Compound; Symmetry; System; Functional; Workfunction [eV]
ThNbTc; I4mm, no. 107; (1 1 2)-oriented surface; ML-r2SCAN; 3.34